Estimated by a model fitted to DFT

Compound & Method & Remark & Work of separation [J/m²] \\
\hline
GeTe(11$\bar{2}$0) (R3m)/Cs$_{2}$ZrCl$_{6}$(100) (Fm$\bar{3}$m) interface & ML-estimated r2SCAN+rVV10 & - & 0.2 \\
P-31c Ti6O(0001) on I41/amd Mo2N(100) & ML-estimated r2SCAN+rVV10 & - & 4.7 \\
DyH$_{2}$(111) (Fm$\bar{3}$m)/ScAl$_{3}$(111) (Pm$\bar{3}$m) interface & ML-estimated r2SCAN+rVV10 & - & 1.6 \\
BaAgP(0001) (P6$_{3}$/mmc)/Te$_{2}$O$_{5}$(100) (P2$_{1}$) interface & ML-estimated r2SCAN+rVV10 & - & 2.3 \\
Ta(110) (Im$\bar{3}$m)/TcP$_{3}$(100) (Pnma) interface & ML-estimated r2SCAN+rVV10 & this method failed a lab check: work of separation & 4.1 \\
NiSi$_{2}$(111) (Fm$\bar{3}$m)/Zn(0001) (P6$_{3}$/mmc) interface & ML-estimated r2SCAN+rVV10 & - & 1.5 \\
La(001) on top of W$_{5}$Si$_{3}$(101) (W5Si3 structure) & ML-estimated r2SCAN+rVV10 & this method has passed no lab check, and failed one on pairs that react & 3.3 \\
Co$_{2}$MnSi(111) (Fm$\bar{3}$m)/Ge$_{2}$As$_{2}$Te$_{5}$(0001) (P$\bar{3}$m1) interface & ML-estimated r2SCAN+rVV10 & this method failed a lab check: work of separation & 2.4 \\
R-3c NdAlO3(10-14) on P-43m Cu3NbS4(110) & ML-estimated r2SCAN+rVV10 & - & 1.2 \\
V(110) on top of LaGaO$_{3}$(010) (orthorhombic perovskite structure) & ML-estimated r2SCAN+rVV10 & this method failed a lab check: a work of adhesion's change between two substrates & 4.1 \\
TiSb$_{2}$(112) (I4/mcm)/TmIn$_{3}$(111) (Pm$\bar{3}$m) interface & ML-estimated r2SCAN+rVV10 & - & 1.7 \\
P63/mmc C(0001) on Cmcm TiSi2(010) & ML-estimated r2SCAN+rVV10 & - & 0.8 \\
Ag(110) (Fm$\bar{3}$m)/MoO$_{2}$(001) (P4$_{2}$/mnm) interface & ML-estimated r2SCAN+rVV10 & - & 1.3 \\
NdZn(110) (Pm$\bar{3}$m)/CoSn$_{2}$(110) (I4/mcm) interface & ML-estimated r2SCAN+rVV10 & - & 2.3 \\
SrSn(001) (Cmcm)/MgSiN$_{2}$(120) (Pna2$_{1}$) interface & ML-estimated r2SCAN+rVV10 & this method failed a lab check: work of separation & 1.4 \\
Ti$_{3}$AlC$_{2}$(0001) (P6$_{3}$/mmc)/Er(10$\bar{1}$1) (P6$_{3}$/mmc) interface & ML-estimated r2SCAN+rVV10 & - & 3.2 \\